{"compound": "Sc2RuAl", "space_group": "P2/m", "system": "(010) surface", "method": "ML-r2SCAN", "WF [eV]": 3.8}
{"compound": "Bi3Zr5P(10-10) surface", "space_group": "P6_3/mcm", "method": "ML-r2SCAN", "WF [eV]": 4.1}
{"compound": "Al4ZnZr(118) surface", "space_group": "I4/mmm", "method": "ML-r2SCAN", "WF [eV]": 4.2}
{"compound": "Ta4C3(01-18) surface", "space_group": "R-3m", "method": "ML-r2SCAN", "WF [eV]": 3.6}
{"compound": "Ru2Mg(10-12) surface", "space_group": "P6_3/mmc", "method": "ML-r²SCAN+rVV10", "WF [eV]": 4.2}
{"compound": "AlCr4Ti(211) surface", "space_group": "F-43m", "method": "ML-r2SCAN", "WF [eV]": 4.0}
{"compound": "Zn3Ag2O4(0001) surface", "space_group": "P3m1", "method": "ML-r2SCAN", "WF [eV]": 4.8}
{"compound": "Al3Ni2Y(130) surface", "space_group": "Cmcm", "method": "ML-r2SCAN", "WF [eV]": 4.0}
{"compound": "ordered CuIn1.5Al0.5(103) surface", "space_group": "P4/mmm", "method": "ML-r2SCAN", "WF [eV]": 4.2}
{"compound": "PdCo4Y(10-12) surface", "space_group": "P6/mmm", "method": "ML-r2SCAN", "WF [eV]": 4.0}
{"compound": "Zr4Mg3(211) surface", "space_group": "I4/mmm", "method": "ML-r2SCAN", "WF [eV]": 3.6}
{"compound": "PdTiAs(131) surface", "space_group": "Cmmm", "method": "ML-r2SCAN", "WF [eV]": 4.5}
{"compound": "Ga3Hg2RuNa3(10-10) surface", "space_group": "P-62m", "method": "ML-r2SCAN", "WF [eV]": 2.9}
{"compound": "In3ZnCa3(10-1) surface", "space_group": "C2/m", "method": "ML-r2SCAN", "WF [eV]": 3.1}
{"compound": "Pb3La5(10-12) surface", "space_group": "P6_3/mcm", "method": "ML-r2SCAN", "WF [eV]": 3.2}
{"compound": "Hf4TiC5", "space_group": "R-3m", "system": "(0001) surface", "method": "ML-r2SCAN", "WF [eV]": 3.3}
{"compound": "Sc5As3", "space_group": "Pnma", "system": "(201) surface", "method": "ML-r2SCAN", "WF [eV]": 3.4}
{"compound": "Pa2KCs2O7(112) surface", "space_group": "I4/mmm", "method": "ML-r2SCAN", "WF [eV]": 4.7}
{"compound": "V3O", "space_group": "P6322", "system": "(21-30) surface", "method": "ML-r2SCAN", "WF [eV]": 3.7}
{"compound": "ZnMn2N(100) surface", "space_group": "C2/m", "method": "ML-PBEsol", "WF [eV]": 4.4}
{"compound": "Ni5Si2B", "space_group": "Pmm2", "system": "(201) surface", "method": "ML-r2SCAN", "WF [eV]": 5.0}
{"compound": "MoTi2Zr2(01-12) surface", "space_group": "R-3m", "method": "ML-r2SCAN", "WF [eV]": 3.4}
{"compound": "MoMgTa(103) surface", "space_group": "Imma", "method": "ML-r2SCAN", "WF [eV]": 3.9}
{"compound": "PtAg3", "space_group": "I4/mmm", "system": "(101) surface", "method": "ML-r2SCAN", "WF [eV]": 4.4}